Approximate values: calculated results with some random noise added.

For reference, the approximate r2SCAN+rVV10 work of separation for tetragonal Cu2CdGeSe4 (001) with a cubic AgBr (100) overlayer is about 0.89 J/m².
For Er3Si5 on a β-Ga2O3 (100) substrate (remark: this method failed its lab check; 4f levels left out), the approximate r2SCAN with HSE06 band edges hole barrier is 4.18 eV.
Our approximate r2SCAN+rVV10 estimate of the unrelaxed work of separation for monolayer SnSe on Ag(111) is about 0.67 J/m².
The approximate r2SCAN (Ansatz, on VASP's structure) value of the segregation energy from the bulk for the Sn-doped a-Ti0.50Si0.50/Si contact (sample 14, dopant on Si site 1 in plane 4, with 4 Si neighbors) is about -0.13 eV.
Note that the approximate HSE06 migration barrier (in all three dimensions) for interstitial vanadium diffusion in cubic InP (F-43m, #216, zinc-blende, q=+3, unpaired electrons: 2) (remark: The program warned of excitonic_instability at the lowest form or on the highest hop, so an electronic state may not be the lowest) is about 1.30 eV.
We report the approximate r2SCAN binding energy (positive if they attract) (Li_Ga(0) + Mn_Ga(+1) → Li_Ga–Mn_Ga(+1)) for Li on Ga's site next to Mn on Ga's site in wurtzite GaN (P63mc) as about 1.54 eV.
Within the approximate HSE06 approximation, the energy relative to the main interface site (in place of Si, in the first atomic layer of Si0.75Ge0.25) for substitutional S on Ge or Si sites at the Si0.75Ge0.25/Si(001) interface (1.69×10¹⁴ per cm²) (remark: the alloy is an ordered stand-in) takes the value 0.00 eV.
Here the electron barrier from the lower sheet into the upper for W0.5Mo0.5Te2/ZrSeS bilayer (remark: unreliable, as it has next to no gap) is given by approximate r2SCAN+rVV10 with HSE06 band edges as about 0.80 eV.
The segregation energy (from the interior of Ge) that approximate HSE06 assigns to substitutional Sb on Ge or Si sites at the Ge/Si(111) interface (1.95×10¹⁴ per cm²) is -0.25 eV.
What does approximate r2SCAN+rVV10 give for the unrelaxed work of separation of the HfSiS/single-layer PdSe2 contact? 0.04 J/m².
System: MoSeTe/ZrSeS bilayer (remark: unreliable, as it has next to no gap; this method failed a lab check: barrier for holes); functional: approximate r2SCAN+rVV10 with HSE06 band edges; hole barrier from the lower sheet into the upper: about -0.95 eV.
In approximate r2SCAN+rVV10 with HSE06 band edges, the hole barrier from the lower sheet into the upper associated with LaOCl/HfSeS bilayer (remark: this method failed a lab check: barrier for holes) is 1.53 eV.
Note that the approximate r2SCAN binding energy (positive if they attract) (Ga_Zr(-1) + F_i(-1) → Ga_Zr–F_i(-2)) for Ga on Zr's site next to interstitial F in monoclinic ZrO2 (P21/c) (remark: F_i can rearrange into a lower defect) is -0.1 eV.
Using approximate r2SCAN, we find that the binding energy (positive if they attract) (Ga_Zn(+1) + Ga_Zn(+1) → Ga_Zn–Ga_Zn(+2)) for the (Ga_{Zn} + Ga_{Zn}) complex in wurtzite ZnO is -0.60 eV.
Next is Bi2Te3/InSe bilayer, where approximate r2SCAN+rVV10 with HSE06 band edges puts the electron barrier from the lower sheet into the upper at about -1.2 eV.
